# Properties predicted by machine learning for materials that may not exist (not simulated directly)

ML-r2SCAN shifted to the HSE06 gap+SOC run on monoclinic Rb₂PbThS₄ in P2/m finished: estimated absorption edge offset above Eg = 0.613 eV
ML-r2SCAN shifted to the HSE06 gap run on rhombohedral SrAg₆F₈ in R-3 finished: estimated absorption edge offset above Eg = 0.341 eV
ML-r2SCAN+rVV10 shifted to the HSE06 gap run on C13H12ClNO3W in P-1 finished: estimated absorption edge offset above Eg = 0.032 eV
ML-r2SCAN shifted to the HSE06 gap run on CaTiO3 in Imma finished: estimated absorption edge offset above Eg = 0.194 eV
ML-r2SCAN shifted to the HSE06 gap run on rhombohedral ZnInAsS in R3m finished: estimated absorption edge offset above Eg = 0.170 eV
ML-r2SCAN+U shifted to the HSE06 gap run on triclinic MgMnK(PO₄)₂F₂ in P-1 finished: estimated absorption edge offset above Eg = 0.086 eV
ML-r2SCAN+rVV10 shifted to the HSE06 gap run on rhombohedral SrAlSi₂AsWO₁₂ in R3c finished: estimated absorption edge offset above Eg = 0.213 eV
ML-r2SCAN+U+rVV10 shifted to the HSE06 gap run on triclinic Cs₂RbMgFe₂I₁₁ in P-1 finished: estimated absorption edge offset above Eg = 0.077 eV